ML-r²SCAN with HSE06 band edges predicts that Ge(110) contacted by Hf (remark: this method failed a lab check) has an electron barrier height of 0.54 eV.